# Properties predicted by machine learning for possibly hypothetical materials

Ru7Co12AlMn8La14Ba7 (P4mm); ML-r²SCAN; reflectivity (550 nm) 52.0 %
Ca3P12RuRh25 (P2_1/m); ML-r²SCAN; reflectivity (550 nm) 54.5 %
Mg-In-Ga compound MgIn2Ga (P4/mmm); ML-r²SCAN; reflectivity (550 nm) 89.8 %
La-Ti compound LaTi13 (Fm-3c); ML-r²SCAN; reflectivity (550 nm) 56.5 %
Ba2AgSn (Fm-3m); ML-r²SCAN; reflectivity (550 nm) 48.6 %
hafnium zinc silicide (Hf4ZnSi) (P4/mcc); ML-r²SCAN; reflectivity (550 nm) 48.9 %
CaPd3In2 (P6/mmm); ML-r²SCAN; reflectivity (550 nm) 64.0 %
strontium iron antimonide (SrFe2Sb2) (R-3m); ML-r2SCAN+rVV10; reflectivity (550 nm) 44.3 %
Y2RuSn8 (P4/mmm); ML-r²SCAN; reflectivity (550 nm) 64.2 %
La-Co-Pt compound La2CoPt3 (Pmm2); ML-r²SCAN; reflectivity (550 nm) 51.3 %
MgAu4Ga (Pmmm); ML-r²SCAN; reflectivity (550 nm) 75.7 %
Pr-Co-Al compound PrCo2Al2 (I4/mmm); ML-r²SCAN; reflectivity (550 nm) 53.9 %